Machine-learning estimates, not calculations

Formula  Theory  Remark  Result
PtGe(011)/ZrTe₂(0001) junction  ML-estimated r2SCAN+rVV10  -  separation work 0.6 J m⁻²
Im-3m Na(100) on P63/mmc AgAlO2(10-10)  ML-estimated r2SCAN+rVV10  this method failed a lab check: work of separation  separation work 1.1 J m⁻²
Ru₅Si₃(110)/AgI(110) junction  ML-estimated r2SCAN+rVV10  this method failed a lab check: work of separation  separation work 1.4 J m⁻²
Ti₃AlC(100)/Cu₂SnTe₃(010) junction  ML-estimated r2SCAN+rVV10  -  separation work 2.2 J m⁻²
ZrB₂(0001)/MoSe₂(0001) junction  ML-estimated r2SCAN+rVV10  this method failed a lab check: work of separation  separation work 2.4 J m⁻²
PaIr₃(111)/Co₂MnGe(110) junction  ML-estimated r2SCAN+rVV10  -  separation work 4.2 J m⁻²
Cr(110)/Ti-terminated CaTiO₃(010)  ML-estimated r2SCAN+rVV10  this method failed a lab check: a work of adhesion's change between two substrates  ideal work of separation (W_sep) 2.2 J m⁻²
R-3m Ca2AsI(0001) on F-43m InAs(111)A  ML-estimated r2SCAN+rVV10  -  separation work 0.6 J m⁻²
La(001) on B-ended MgB2(0001) (aluminium diboride structure)  ML-estimated r2SCAN+rVV10  this method has passed no lab check, and failed one on pairs that react  ideal work of separation (W_sep) 4.2 J m⁻²
P63/mmc NbSe2(0001) on Fd-3m ZrW2(111)  ML-estimated r2SCAN+rVV10  -  separation work 2.7 J m⁻²
Zr₅Te₆(10-10)/PtSi(011) junction  ML-estimated r2SCAN+rVV10  -  separation work 1.4 J m⁻²
TiSi₂(111) (Fddd)/GdSb(100) junction  ML-estimated r2SCAN+rVV10  -  separation work 1.5 J m⁻²
WP₂(021)/TaB₂(10-11) junction  ML-estimated r2SCAN+rVV10  -  separation work 1.6 J m⁻²
Cu(100)/hexagonal GaN(10-10) junction  ML-estimated r2SCAN+rVV10  this method failed a lab check: work of separation  separation work 2.1 J m⁻²
CuAu₃(100)/monoclinic ZrO₂(111) junction  ML-estimated r2SCAN+rVV10  this method failed a lab check: work of separation  separation work 1.1 J m⁻²
YGe(001)/ThS₂(001) junction  ML-estimated r2SCAN+rVV10  this method failed a lab check: work of separation  separation work 1.3 J m⁻²
NbAu₂(11-20)/CuS₂(100) junction  ML-estimated r2SCAN+rVV10  -  separation work 2.2 J m⁻²
Ca(111)/C49-type TiSi₂(001)  ML-estimated r2SCAN+rVV10  this method has passed no lab check, and failed one on pairs that react  ideal work of separation (W_sep) 1.9 J m⁻²
YMg(110)/Mo₃B₂(201) junction  ML-estimated r2SCAN+rVV10  -  separation work 3.3 J m⁻²
Ce(111)/YTaO₄(010)  ML-estimated r2SCAN+rVV10  this method failed a lab check: a work of adhesion's change between two substrates  ideal work of separation (W_sep) 1.3 J m⁻²
Ti₂AlC(0001)/Pd₃B(001) junction  ML-estimated r2SCAN+rVV10  -  separation work 4.4 J m⁻²
Fm-3m Cs2PtCl6(110) on Fd-3m Y2Ti2O7(110)  ML-estimated r2SCAN+rVV10  -  separation work 0.3 J m⁻²
NiB(010)/InBi(001) junction  ML-estimated r2SCAN+rVV10  -  separation work 1 J m⁻²
Ru(10-11)/SrHg(111) junction  ML-estimated r2SCAN+rVV10  -  separation work 2.6 J m⁻²